Estimates, from a fitted model

Columns: ML-estimated hardness [GPa]; ML-estimated volume per atom V₀ [Å^3]; ML-estimated total thermal conductivity [W/m·K]; ML-estimated bulk modulus B [GPa]
Cu2CdGe0.7Sn0.3Se4, 2.32 23.3 1.8 63
HgAsH, 1.34 19.31 1.9 27.8
AuSbO, 3.48 19.53 2.1 48.1
Dy0.82Tm0.18Al2, 4.06 20.2 16 85
Ga5S6, 2.75 21.9 3.7 38.8
PrPt0.8Zn1.2, 3.75 21.0 12 83
MgGe6, 4.25 20.6 14 66
W2Y2O7, 11.7 12.30 3.9 181
La3Pt20As6, 3.54 17.31 12 168
Al5Fe3O12, 14.1 9.71 9 202
Eu0.9Sr0.1, 0.290 47.3 1.1 12.2
Mn2Li2Sr3As6O21, 4.08 13.19 1.8 73
P0.46V0.54C, 24.1 9.80 35 229
TiV2O7, 5.1 15.24 3.9 58
Ga2Al, 2.83 17.98 74 66
Cr0.95V0.05, 7.2 11.97 34 172